Estimates, from a fitted model

Table. ML-estimated Debye temperature θ_D [kelvins].
PrSi<sub>5</sub>, 430
Au<sub>0.5</sub>Pt<sub>0.5</sub>Te<sub>2</sub>, 190
As<sub>2</sub>Mo<sub>2</sub>O<sub>12</sub>Pb, 340
Al<sub>4</sub>Pd, 430
ordered Ba<sub>0.25</sub>Sr<sub>0.75</sub>Br<sub>2</sub>, 170
LaNb, 170
Bi<sub>2</sub>Na<sub>2</sub>TeTi<sub>2</sub>, 160
Ba<sub>2</sub>CaO<sub>24</sub>Sb<sub>6</sub>W<sub>4</sub>, 300
Bi<sub>2</sub>Ru, 200
CeSn3Pd, 200
V<sub>0.84</sub>Ru<sub>1.16</sub> [Pm-3m, No. 221], 410
CsSb<sub>2</sub>, 130
Zn<sub>0.75</sub>Ga<sub>0.25</sub>, 310
CdSb<sub>2</sub>Sr<sub>2</sub>, 210
AgNi<sub>4</sub>Yb [F-43m, No. 216], 310
SmW2, 240
Ge<sub>2</sub>NbSn, 300
Fe<sub>2</sub>S<sub>3</sub>Sr, 270
HfOZr, 400
Co<sub>2</sub>O<sub>7</sub>Os<sub>2</sub> [Fd-3m, No. 227], 460
Cl<sub>2</sub>H<sub>12</sub>N<sub>4</sub>O<sub>2</sub>S<sub>2</sub>Sn, 280
ordered Ga<sub>0.5</sub>Al<sub>0.5</sub>Pd [Fm-3m, No. 225], 290
Fe6Re, 430
CaP<sub>2</sub>Pt<sub>2</sub>, 240
Co<sub>13</sub>Ga<sub>12</sub>, 440
AsEuPt<sub>3</sub>, 180
AsIn<sub>3</sub>S<sub>3</sub>, 210
Sr2In4Pd3, 210
O<sub>2</sub>SnTa, 290
NbIn2Rh2, 270
BO<sub>14</sub>, 240
AgCePd4, 270